Predictions of a model fitted to DFT (not calculations):

Crystal  Space group  Functional  Cohesive energy per atom [eV/atom]
KB$_3$CN$_4$  I4$_1$/amd, No. 141  ML-r2SCAN+rVV10  6.22